Please note that all values here are machine-learned estimates of the indicated method's results, not actual calculations or measurements. Some random noise has been added.

The ML-HSE06 data give the pair binding energy for an extra sulfur atom on the monolayer and carbon on the S sublattice in adjacent positions in the MoS₂ monolayer lattice (remark: all defects neutral) as 2.29 eV.
The predicted binding energy (positive if they attract) (between neutral defects) for P on Te's site next to interstitial Ta in zinc-blende CdTe (F-43m), using ML-HSE06, is about 2.5 eV.
Checked the ML-HSE06 binding energy of the complex for neutral pair from neutral constituents (> 0 is attractive) for a vacancy of Zn next to Ge on Zn's site in zinc-blende ZnS (F-43m) and got about 4.7 eV.
[ML-HSE06] The pair binding energy for neutral pair from neutral constituents (positive if bound) for interstitial Mn next to interstitial O in HfSiO4 (I41/amd) is 4.13 eV.
In ML-HSE06, the Eb (neutral pair from neutral constituents, isolated defects minus complex) associated with a defect pair of substitutional Na on the Al site and substitutional Bi on the N site in AlN (aluminium nitride) is 3.4 eV.
